Calculated results with some random noise added

crystal  space group  system  method  remark  result
zircon-type HfSiO4  -  nearest-neighbour configuration of P at a site normally held by Si and substitutional Si on the Hf site  approximate HSE06  P_Si–Si_Hf(-4) may not be converged; P_Si–Si_Hf(-5) can rearrange into a lower defect; P_Si–Si_Hf(-5) may not be converged; the host may rearrange around P_Si–Si_Hf(-4)  transition level below conduction band (-4/-5) 1.03 eV
SiGe  F-43m  migration of interstitial sodium, ordered zinc-blende, charge +1  approximate r2SCAN  -  migration barrier (in all three dimensions) 0.65 eV
CaF2  Fm-3m  Na_Ca-O_F pair  approximate HSE06  -  ε(-1/-2) above the valence band maximum 5.13 eV
wurtzite GaN  -  extra N atom between lattice sites in the first coordination shell of substitutional Al on the Ga site  approximate HSE06  -  0/-1 charge-state transition energy above the VBM 2.39 eV
α-SnO  P4/nmm  substitutional K on the Sn site paired with an interstitial H atom at nearest-neighbour distance  approximate HSE06  -  binding energy associated with K_Sn(-1) + H_i(+1) → K_Sn–H_i(0) 0.87 eV
bulk hexagonal BN  -  C on the N sublattice next to a single B atom replacing N  approximate HSE06  B_N–C_N(-3) may not be converged  ε(-2/-3) above the valence band maximum 5.38 eV
β-Si3N4  -  nearest-neighbor pair of C at a Si site and an Al atom occupying a Si site  approximate HSE06  -  binding energy in the neutral charge state 0.71 eV
monoclinic HfO2  -  C_O-Zr_Hf complex  approximate HSE06  -  transition level for +4/+3 relative to the VBM 2.37 eV
zinc-blende GaP  -  Mg on Ga's site next to S on P's site  approximate HSE06  -  binding energy (Fermi level at the conduction band's bottom) 0.38 eV
diamond cubic Si  Fd-3m  Te on Si's site next to interstitial C  approximate HSE06  the host may rearrange around Te_Si–C_i(0)  binding energy (attraction positive) for Te_Si(0) + C_i(0) → Te_Si–C_i(0) 1.63 eV
hexagonal La2O3  P-3m1  Hf at a site normally held by La in the first coordination shell of Si occupying one La site  approximate HSE06  -  complex binding energy for total charge +2 0.61 eV
α-Al2O3  R-3c  Zn at a site normally held by Al paired with a single Al vacancy at nearest-neighbour distance  approximate HSE06  Zn_Al–v_Al(+1) can rearrange into a lower defect; Zn_Al–v_Al can rearrange into a lower defect; the host may rearrange around v_Al(+1); v_Al can rearrange into a lower defect  binding energy of the pair in charge state +1 0.48 eV
diamond-cubic Ge  Fd-3m  nearest-neighbor pair of an O_i interstitial and a P_Ge substitution  approximate HSE06  -  binding energy with the Fermi level at the valence band's top 0.22 eV
anatase TiO2  -  Y occupying one Ti site with interstitial H as its nearest neighbour  approximate HSE06  -  binding energy with pair and constituents neutral 3.12 eV
C  Fd-3m  diffusing Sb interstitials, q = +1, diamond-cubic, unpaired electrons: 2  approximate r2SCAN  The final single points moved r2SCAN's barrier by +0.16 eV, so it depends on the k-points, or on which electronic state a run finds; If the spin changes on the way, to 0 unpaired electrons, the barrier in r2SCAN could be as low as 5.20 eV; If the spin changes on the way, to 0 unpaired electrons, the barrier in HSE06 could be as low as 5.27 eV  migration barrier (in all three dimensions) 6.21 eV
zinc-blende BAs  -  single Be atom replacing B immediately neighbouring Be on the B sublattice  approximate HSE06  -  energy released by the reaction Be_B(-1) + Be_B(-1) + h⁺ → Be_B–Be_B(-1) -0.23 eV
3C-SiC  -  vacancy on the Si site  approximate HSE06  v_Si(+1) can rearrange into a lower defect; v_Si can rearrange into a lower defect  location of ε(+1/0) above the valence band edge 0.11 eV
m-ZrO2  -  complex of chlorine replacing an oxygen atom and a Nb_Zr substitution  approximate HSE06  -  binding energy (positive if they attract) (Cl_O(+1) + Nb_Zr(+1) → Cl_O–Nb_Zr(+2)) -0.37 eV
2H-MoS2  P63/mmc  W-on-Mo substitution directly beside N substituting for S  approximate HSE06  -  ε(0/-1) above the valence band maximum -0.05 eV
zinc-blende ZnSe  -  interstitial Si atoms, q = +2  approximate r2SCAN  -  activation energy for migration (in all three dimensions) 0.36 eV
sphalerite-type CdTe  -  nearest-neighbor pair of a H atom at an interstitial site and In replacing a Cd atom  approximate HSE06  -  binding energy (positive if they attract) (Fermi level at mid-gap) -0.35 eV
rock-salt MgO  -  Ga_Mg-Ga_Mg complex  approximate HSE06  -  charge-conserving binding energy for Ga_Mg(+1) + Ga_Mg(+1) → Ga_Mg–Ga_Mg(+2) -0.47 eV
Hf0.5Zr0.5O2 in hafnia's polar orthorhombic form, with Hf and Zr in alternate (001) planes  -  complex of substitutional scandium on the hafnium sublattice and the oxygen vacancy  approximate HSE06  -  pair binding energy at total charge -3 0.11 eV
alpha-quartz SiO2  P3221  first-neighbour pair formed by Zr on the Si sublattice and N at a site normally held by O  approximate HSE06  -  binding energy (positive if they attract) (N_O(+1) + Zr_Si(0) → N_O–Zr_Si(+1)) 0.02 eV
rhombohedral LaAlO3  -  missing aluminum atom beside a Mg_Al substitution  approximate HSE06  the host may rearrange around Mg_Al–v_Al(0); the host may rearrange around v_Al(+1)  reaction energy gain for Mg_Al(-1) + v_Al(+1) → Mg_Al–v_Al(0) 1.34 eV
c-In2O3  -  substitutional Zr on the In site next to a single In vacancy  approximate HSE06  -  pair binding energy at total charge -2 1.34 eV
beta-Ga2O3  C2/m  Li interstitial beside Zn substituting for Ga  approximate HSE06  -  association energy for Zn_Ga(0) + Li_i(+1) → Zn_Ga–Li_i(+1) 0.32 eV
ZB GaAs  -  O in place of one As atom  approximate HSE06  the host may rearrange around O_As(-1)  transition level above valence band (+1/-1) 1.29 eV
crystalline InGaZnO4, with Ga and Zn ordered in rows  -  Si on Ga's site next to Sn on Ga's site  approximate HSE06  at or just beyond a band edge in HSE06  (+2/0) level measured from the valence band maximum 2.59 eV
BeO  P63mc  Ge_i [0], wurtzite  approximate r2SCAN  -  migration barrier (within the (0 0 1) plane) 0.86 eV
AlAs  F-43m  W in interstitial configuration carrying total charge 0, zinc-blende  approximate HSE06  At the highest saddle the closed shell isn't the lowest electronic state; If the spin changes on the way, to 2 unpaired electrons, the barrier in r2SCAN could be as low as 2.65 eV  long-range migration barrier (in all three dimensions) 2.48 eV
Cu2O  Pn-3m  Ar interstitial carrying total charge 0, cuprite  approximate r2SCAN  -  diffusion barrier (in all three dimensions) 0.45 eV